According to ML-r2SCAN+rVV10, orthorhombic Bi2MoO6(110) with a rhombohedral RbDyS2(11-20) overlayer (remark: this method failed a lab check) has an ideal work of separation of 0.85 J/m^2.
At the ML-r2SCAN+rVV10 level, tetragonal LaSF(001) with an orthorhombic LiC(101) overlayer (remark: this method failed a lab check) shows an ideal work of separation of 0.52 J/m^2.
At the ML-r2SCAN+rVV10 level, GeC2N4(100) [Pn-3m] with a rhombohedral RbSmO2(10-14) overlayer (remark: this method failed a lab check) shows an ideal work of separation of 0.98 J/m^2.
According to ML-r2SCAN+rVV10, trigonal SiO2(10-10) with a cubic Al(100) overlayer, lattice match 2 (remark: this method failed a lab check) has an ideal work of separation of 2.17 J/m^2.
At the ML-r2SCAN+rVV10 level, cubic RuAl(100) with an orthorhombic Ru2Si(001) overlayer, lattice match 2 (remark: this method failed a lab check) shows an ideal work of separation of 5.81 J/m^2.
According to ML-r2SCAN+rVV10, P-1 Ca2V2O7(101) on P21/m HfS3(001), fit 2 (remark: this method failed a lab check) has an ideal work of separation of 0.27 J/m^2.
According to ML-r2SCAN+rVV10, Pnma Cr3C(010) on Pmc21 AlInN2(100) [wurtzite (11-20)] (remark: this method failed a lab check) has an ideal work of separation of 3.96 J/m^2.
According to ML-r2SCAN+rVV10, Ibam Na3AgO2(110) on P63/mmc InSe(0001) (remark: this method failed a lab check) has an ideal work of separation of 0.37 J/m^2.
According to ML-r2SCAN+rVV10, cubic CaO(100) with a monoclinic NbTe2(20-1) overlayer (remark: this method failed a lab check) has an ideal work of separation of 0.39 J/m^2.
According to ML-r2SCAN+rVV10, cubic Mo(111) with a tetragonal MnIr(101) overlayer (remark: this method failed a lab check) has an ideal work of separation of 4.22 J/m^2.
At the ML-r2SCAN+rVV10 level, W(110) [Im-3m] with a tetragonal BaSe3(100) overlayer (remark: this method failed a lab check) shows an ideal work of separation of 3.06 J/m^2.
At the ML-r2SCAN+rVV10 level, monoclinic ScAl3N4(010) [wurtzite (11-20)] with a tetragonal Sn(100) overlayer (remark: this method failed a lab check) shows an ideal work of separation of 1.00 J/m^2.
According to ML-r2SCAN+rVV10, cubic Rb2S(110) with a tetragonal W5Si3(110) overlayer (remark: this method failed a lab check) has an ideal work of separation of 1.19 J/m^2.
According to ML-r2SCAN+rVV10, rhombohedral Al2O3(0001) with a trigonal V6C5(0001) overlayer (remark: this method failed a lab check) has an ideal work of separation of 1.28 J/m^2.
At the ML-r2SCAN+rVV10 level, cubic AgI(100) with a cubic PdCu3(110) overlayer (remark: this method failed a lab check) shows an ideal work of separation of 1.39 J/m^2.
According to ML-r2SCAN+rVV10, tetragonal SmSF(001) with a cubic ThO2(110) overlayer (remark: this method failed a lab check) has an ideal work of separation of 0.61 J/m^2.